These calculated values have been blurred a little, so none is exact

[approximate HSE06] HfO2 [Pca21], Ti in place of one Hf atom next to Y on the Hf site: transition level above valence band (-1/-2) = 3.83 eV